At the ML-r2SCAN level, ZnMg<sub>11</sub>Sc (C2/m) shows a C<sub>44</sub> of 36.5 GPa.

At the ML-r²SCAN+U level, Ag<sub>2</sub>VCaSe<sub>4</sub>O<sub>16</sub> (R-3) shows a C<sub>44</sub> of 20.8 GPa.